formula  symmetry  method  formation enthalpy with spin-orbit coupling [eV/atom]
SrAgSn3  I4mm  ML-r²SCAN  -0.31